Surrogate-model predictions

- cubic Pb(100)/orthorhombic W2C(101): estimated r²SCAN+rVV10 work of separation 2.44 J/m2
- cubic Ni(100)/orthorhombic W2C(111): estimated r²SCAN+rVV10 work of separation 4.63 J/m2
- monoclinic TaSb2(001)/trigonal CaSb2O6(11-20): estimated r²SCAN+rVV10 (remark: this method failed a lab check: work of separation) work of separation 4.06 J/m2
- tetragonal PtS(110)/orthorhombic RuSb2(010): estimated r²SCAN+rVV10 work of separation 1.26 J/m2
- orthorhombic Ca3SiO(001)/cubic Ag2MoO4(110): estimated r²SCAN+rVV10 work of separation 2.34 J/m2
- orthorhombic GeSe(001)/orthorhombic CaTiO3(001): estimated r²SCAN+rVV10 work of separation 0.45 J/m2
- cubic PtAl(100)/orthorhombic Hf3AlN(021): estimated r²SCAN+rVV10 work of separation 3.54 J/m2
- hexagonal C(0001)/cubic HfIr3(111): estimated r²SCAN+rVV10 work of separation 0.73 J/m2
- tetragonal Ir3Si(001)/cubic ZnTe(110): estimated r²SCAN+rVV10 (remark: this method failed a lab check: work of separation) work of separation 1.92 J/m2
- I4/mcm CuAl2(101) on P-3m1 ZrSe2(0001): estimated r²SCAN+rVV10 (remark: this method failed a lab check: work of separation) work of separation 0.62 J/m2
- cubic BaNbO3(100)/cubic LiAlSi(110): estimated r²SCAN+rVV10 (remark: this method failed a lab check: work of separation) work of separation 1.35 J/m2
- Cu3Au(111)/Al-terminated Ta2AlC(0001): estimated r²SCAN+rVV10 (remark: this method has passed no lab check, and failed one on pairs that react) work of separation 3.26 J/m2
- rhombohedral CaCO3(10-14)/trigonal ZrS2(0001): estimated r²SCAN+rVV10 work of separation 0.32 J/m2
- cubic Pd(100)/cubic ZrN(100): estimated r²SCAN+rVV10 work of separation 3.38 J/m2
- orthorhombic CrB4(100)/cubic Pd(100): estimated r²SCAN+rVV10 work of separation 4.78 J/m2
- cubic NbO(100)/tetragonal Zr3Te(110): estimated r²SCAN+rVV10 work of separation 3.37 J/m2